Q: What does ML-r²SCAN+rVV10 give for KSr9VSe6S5 in P6_3/mmc, no. 194?
A: The ΔEf is -2.2 eV per atom.

Task: estimate the ML-r²SCAN+rVV10 result for the bismuth chromium sulfide Bi2CrS4 in P2_1/m, no. 11.
Answer: ΔEf -0.5 eV per atom